# Learned estimates of DFT results for materials that may not exist

Calculations on Tc2CrCa2O12 (space group Amm2) with ML-DFT-r2SCAN yield an ion-clamped dielectric constant of 3.07.